Machine-learning estimates, not calculations

ML-estimated HSE06 gives tin on the gallium site paired with a nitrogen self-interstitial in GaN a binding energy (positive means attraction) for neutral pair from neutral constituents of 1.28 eV. ML-HSE06 gives Ba on Zr's site next to N on O's site in HfZrO4 in Pc (an ordered alloy) a binding energy (positive means attraction) for Ba_Zr′′ + N_O••• → (Ba_Zr-N_O)• of 2.13 eV. estimated HSE06 predicts that phosphorus on the oxygen site paired with the potassium interstitial in monoclinic ZrO2 in P2_1/c, #14 has a binding energy (positive means attraction) for P_O••••• + K_i• → (P_O-K_i)•••••• of -0.35 eV. surrogate HSE06 predicts that sulfur on the oxygen site paired with zinc on the indium site in bixbyite In2O3 in Ia-3, #206 has a binding energy (positive means attraction) for S_O× + Zn_In′ → (S_O-Zn_In)′ of 0.66 eV. ML-estimated HSE06 gives copper on the zinc site paired with silicon on the oxygen site in ZnO a binding energy (positive means attraction) for Cu_Zn• + Si_O•• → (Cu_Zn-Si_O)••• of 1.6 eV. surrogate HSE06 predicts that barium on the gallium site paired with tin on the gallium site in GaAs has a binding energy (positive means attraction) for Ba_Ga• + Sn_Ga• → (Ba_Ga-Sn_Ga)•• of -0.1 eV. estimated HSE06 gives arsenic on the silicon site paired with vanadium on the carbon site in 4H-SiC a binding energy (positive means attraction) for neutral pair from neutral constituents of 1.87 eV. surrogate HSE06 predicts that lithium on the hafnium site paired with scandium on the hafnium site in HfO2 in Pca2_1, #29 has a binding energy (positive means attraction) for Li_Hf× + Sc_Hf× → (Li_Hf-Sc_Hf)× of 0.96 eV. ML-estimated HSE06 predicts that indium on the aluminum site paired with silicon on the aluminum site in theta-Al2O3 has a binding energy (positive means attraction) for neutral pair from neutral constituents of 0.18 eV. estimated HSE06 gives yttrium on the gallium site paired with zirconium on the gallium site in ZnGaInO4 in P2/m, #10 (modeled as an ordered alloy) a binding energy (positive means attraction) for Y_Ga× + Zr_Ga• → (Y_Ga-Zr_Ga)• of 0.15 eV. surrogate HSE06 gives cadmium on the indium site paired with the copper interstitial in InP a binding energy (positive means attraction) for Cd_In′ + Cu_i• → (Cd_In-Cu_i)× of 0.48 eV. ML-estimated HSE06 gives fluorine on the sulfur site paired with the nitrogen interstitial in molybdenite (MoS2) in P6_3/mmc, #194 a binding energy (positive means attraction) for neutral pair from neutral constituents of 1.32 eV. ML-estimated HSE06 gives nickel on the cadmium site paired with sulfur on the tellurium site in CdTe a binding energy (positive means attraction) for Ni_Cd× + S_Te× → (Ni_Cd-S_Te)× of 0.02 eV. ML-predicted HSE06 predicts that Ag on Ge's site next to Hf on Ge's site in rutile GeO2 in P42/mnm has a binding energy (positive means attraction) for neutral pair from neutral constituents of 0.26 eV. ML-predicted HSE06 predicts that gallium on the lanthanum site paired with the beryllium interstitial in hexagonal La2O3 in P-3m1, #164 has a binding energy (positive means attraction) for neutral pair from neutral constituents of 0.96 eV. ML-predicted HSE06 predicts that nitrogen on the oxygen site paired with the beryllium interstitial in rutile TiO2 in P4_2/mnm, #136 has a binding energy (positive means attraction) for N_O′ + Be_i•• → (N_O-Be_i)• of 0.39 eV.